Machine-learning estimates, not calculations

We ran ML-estimated HSE06 on the nearest-neighbour pair of Te occupying one N site and the Ca-on-Al substitution in wurtzite AlN and found that its pair binding energy at total charge 0 is 0.77 eV. We ran ML-HSE06 on a single K atom replacing Zr in the first coordination shell of Be on the Zr sublattice in monoclinic ZrO2 and found that its E_B (neutral) is 2.4 eV. We ran estimated HSE06 on the Pt_C-Ti_C pair in 4H-SiC and found that its defect-pair binding energy for Pt_C(+2) + Ti_C(+2) → Pt_C–Ti_C(+4) is -0.02 eV. We ran ML-estimated HSE06 on a nearest-neighbor pair of a Na_Al substitution and substitutional hafnium on the aluminum sublattice in α-Al2O3 in R-3c and found that its binding energy (positive if they attract) (Hf_Al(-1) + Na_Al(-2) → Hf_Al–Na_Al(-3)) is -0.31 eV. When substitutional Ti on the Hf sublattice beside a S atom occupying an O site in polar orthorhombic HfO2 is calculated with estimated HSE06, the charge-neutral pair binding energy is 0.79 eV. We ran estimated HSE06 on Si on Ga's site next to a vacancy of In in crystalline InGaZnO4, with Ga and Zn ordered in rows and found that its binding energy for E_F pinned at mid-gap is 1.06 eV. We ran ML-predicted HSE06 on In on Ga's site next to interstitial Cr in monoclinic Ga2O3 and found that its energy gain upon In_Ga(0) + Cr_i(+2) → In_Ga–Cr_i(+2) is -0.01 eV. We ran ML-estimated HSE06 on the nearest-neighbour configuration of Nb on the Zn sublattice and Sb at a site normally held by Zn in cubic ZnS and found that its neutral binding energy is 0.73 eV. We ran ML-estimated HSE06 on the nearest-neighbour configuration of Br substituting for Te and the Na interstitial in zinc-blende CdTe and found that its complex binding energy, Br_Te(+1) + Na_i(+1) → Br_Te–Na_i(+2) is -0.24 eV. We ran ML-predicted HSE06 on the Mg-on-C substitution and the Zn-on-C substitution on neighbouring sites in diamond (C) and found that its neutral binding energy is 6.73 eV. When the Si monovacancy in the first coordination shell of Zn occupying one Hf site in hafnon, HfSiO4 is calculated with estimated HSE06, the binding energy (positive if they attract) (Zn_Hf(-1) + v_Si(0) → Zn_Hf–v_Si(-1)) is 1.02 eV. We ran ML-HSE06 on Mg on the In sublattice paired with a single Sb atom replacing In at nearest-neighbour distance in bixbyite In2O3 and found that its Fermi-level-dependent binding energy at the conduction band's bottom is 0.85 eV. When a nearest-neighbor pair of a K atom at an interstitial site and an Al atom occupying a Si site in c-Si is calculated with ML-HSE06, the binding energy (Fermi level at the conduction band's bottom) is 0.58 eV. We ran ML-estimated HSE06 on a V_Si vacancy paired with a C_i interstitial in SiGe, ordered as zinc blende (the real alloy is random) and found that its binding energy of the neutral pair is 2.43 eV. When a nearest-neighbor pair of a N interstitial and Al substituting for Hf in Hf0.5Zr0.5O2 in hafnia's polar orthorhombic form, with Hf and Zr in alternate (001) planes is calculated with ML-predicted HSE06, the binding energy of the neutral pair is 2.52 eV. When a nearest-neighbor pair of an extra, interstitial Na atom and a Fe interstitial in anatase TiO2 in I41/amd is calculated with ML-predicted HSE06, the neutral binding energy is -0.09 eV.